Estimated by a model fitted to DFT

Compound & Functional & Remark & Result \\
\hline
film of TiAl$_{3}$(112) [I4/mmm] on Sb$_{2}$Te(0001) [P-3m1] & ML-estimated r2SCAN+rVV10 & - & separation work 1.1 J/m² \\
Fd-3m ZrW2(111) on Cmcm NiB(010) & ML-estimated r2SCAN+rVV10 & - & separation work 4.4 J/m² \\
film of CoSi(111) [P2$_{1}$3] on AlB$_{2}$(0001) [P6/mmm] & ML-estimated r2SCAN+rVV10 & - & separation work 4.3 J/m² \\
Ir(111)–N-terminated Ta$_{2}$N(0001) interface & ML-estimated r2SCAN+rVV10 & this method has passed no lab check, and failed one on pairs that react & ideal work of separation (W$_{sep}$) 2.9 J/m² \\
P21212 Pd7Se4(010) on Fm-3m Ag(100) & ML-estimated r2SCAN+rVV10 & - & separation work 2 J/m² \\
P42/mnm MoO2(101) on Pbam PbZrO3(011) & ML-estimated r2SCAN+rVV10 & this method failed a lab check: work of separation & separation work 1.3 J/m² \\
film of TaO$_{2}$(100) [P4$_{2}$/mnm] on InNbO$_{4}$(010) [P2/c] & ML-estimated r2SCAN+rVV10 & this method failed a lab check: work of separation & separation work 1.4 J/m² \\
film of Nb$_{3}$Al$_{2}$C(100) [P4$_{1}$32] on GeAsSe(001) [Pnna] & ML-estimated r2SCAN+rVV10 & this method failed a lab check: work of separation & separation work 1.7 J/m² \\
film of Pb(111) [Fm-3m] on Ag(111) [Fm-3m] & ML-estimated r2SCAN+rVV10 & - & separation work 1.6 J/m² \\
F-43m BAs(110) on R-3m Tl2O(0001) & ML-estimated r2SCAN+rVV10 & - & separation work 0.3 J/m² \\
film of Nb$_{3}$Si(110) [P4$_{2}$/n] on Ag(110) [Fm-3m] & ML-estimated r2SCAN+rVV10 & - & separation work 2.7 J/m² \\
film of CuAl(001) [C2/m] on Na(100) [Im-3m] & ML-estimated r2SCAN+rVV10 & - & separation work 1.4 J/m² \\
film of Nb$_{2}$GaC(0001) [P6$_{3}$/mmc] on SmSF(001) [P4/nmm] & ML-estimated r2SCAN+rVV10 & this method failed a lab check: work of separation & separation work 2.7 J/m² \\
film of CoSi$_{2}$(111) [Fm-3m] on Y$_{2}$GeO$_{5}$(20-1) [C2/c] & ML-estimated r2SCAN+rVV10 & this method failed a lab check: work of separation & separation work 1.2 J/m² \\
film of Ag(100) [Fm-3m] on AlP(110) [F-43m] & ML-estimated r2SCAN+rVV10 & this method failed a lab check: work of separation & separation work 1.2 J/m² \\
film of FeB(110) [Pnma] on CuSe$_{2}$(101) [Pnnm] & ML-estimated r2SCAN+rVV10 & - & separation work 1.9 J/m² \\
film of PtSn(10-10) [P6$_{3}$/mmc] on WSi$_{2}$(101) [I4/mmm] & ML-estimated r2SCAN+rVV10 & - & separation work 2.3 J/m² \\
film of NbIr$_{3}$(110) [Pm-3m] on TiGa$_{3}$(112) [I4/mmm] & ML-estimated r2SCAN+rVV10 & - & separation work 4.5 J/m² \\
film of TlBr(110) [Pm-3m] on ScPdSb(110) [F-43m] & ML-estimated r2SCAN+rVV10 & - & separation work 1.1 J/m² \\
Cu$_{3}$Au(111)–KBr(001) interface & ML-estimated r2SCAN+rVV10 & this method failed a lab check: a work of adhesion's change between two substrates & ideal work of separation (W$_{sep}$) 0.5 J/m² \\
Pnnm FeAs2(101) on P213 ZrOS(100) & ML-estimated r2SCAN+rVV10 & - & separation work 1.6 J/m² \\
film of WTe$_{2}$(001) [Pmn2$_{1}$] on Ta$_{2}$GaC(0001) [P6$_{3}$/mmc] & ML-estimated r2SCAN+rVV10 & - & separation work 1.7 J/m² \\
film of PrCd(100) [Pm-3m] on LaS(100) [Fm-3m] & ML-estimated r2SCAN+rVV10 & - & separation work 1.1 J/m² \\
Nb(110)–Nb-terminated Nb$_{2}$AlC(0001) interface & ML-estimated r2SCAN+rVV10 & this method has passed no lab check, and failed one on pairs that react & ideal work of separation (W$_{sep}$) 5.1 J/m² \\
film of TiRu(111) [Pm-3m] on PdHg(110) [P4/mmm] & ML-estimated r2SCAN+rVV10 & - & separation work 2.9 J/m² \\
film of TaGe$_{2}$(0001) [P6$_{2}$22] on ZrN(100) [Fm-3m] & ML-estimated r2SCAN+rVV10 & - & separation work 2.2 J/m² \\
film of VFeSb(110) [F-43m] on BiInO$_{3}$(010) [Pna2$_{1}$] & ML-estimated r2SCAN+rVV10 & - & separation work 2.6 J/m² \\
I4/mmm ZrH2(112) on P4/mbm V3B2(110) & ML-estimated r2SCAN+rVV10 & - & separation work 3.3 J/m² \\
film of Lu(0001) [P6$_{3}$/mmc] on Ni$_{3}$Si(111) [Pm-3m] & ML-estimated r2SCAN+rVV10 & - & separation work 4 J/m² \\
film of MoP(10-10) [P-6m2] on TaC(100) [Fm-3m] & ML-estimated r2SCAN+rVV10 & - & separation work 2.2 J/m² \\
film of SrRuO$_{3}$(010) [Pnma] on YSi(111) [Cmcm] & ML-estimated r2SCAN+rVV10 & - & separation work 4 J/m² \\
film of Nb$_{3}$S$_{4}$(10-10) [P6$_{3}$/m] on KAlF$_{4}$(001) [P4/mbm] & ML-estimated r2SCAN+rVV10 & this method failed a lab check: work of separation & separation work 0.5 J/m² \\